ML-r2SCAN gives an YB₂ contact on Ge(001) an interface energy of 0.59 J/m². ML-r2SCAN gives an Y₂C contact on BAs(001) an interface energy of -0.89 J/m². ML-r2SCAN predicts that a Rh₂Si contact on GaP(001) has an interface energy of 0.92 J/m². ML-r2SCAN predicts that a NiSi contact on diamond(111) has an interface energy of 3.30 J/m². ML-r2SCAN gives a W₂B contact on Si(110), with Te segregation an interface energy of 1.68 J/m². ML-r2SCAN gives Y2In on Si(111) an interface energy of -0.30 J/m². ML-r2SCAN predicts that NiAs2 on InGaP2(001) has an interface energy of 0.85 J/m². ML-r2SCAN predicts that a Lu₃Si₅ contact on AlGaN₂(0001) has an interface energy of 0.07 J/m².